Estimated by a model fitted to DFT

surrogate r²SCAN+rVV10 predicts that I4/mcm Cr5B3 (001) grown on Fm-3m HgF2 (110) (remark: this method failed a lab check: work of separation) has a W_sep of 4.37 J/m2.

surrogate r²SCAN+rVV10 predicts that Fm-3m ZrC (100) grown on Pm-3m CuAu3 (111) has a W_sep of 2.18 J/m2.

surrogate r²SCAN+rVV10 predicts that P42/mnm CoGa3(111) on P6/mmm ZrB2(10-11) has a W_sep of 2.66 J/m2.

surrogate r²SCAN+rVV10 predicts that Fddd TiSi2 (001) grown on R-3m Pt3Te4 (0001) has a W_sep of 1.13 J/m2.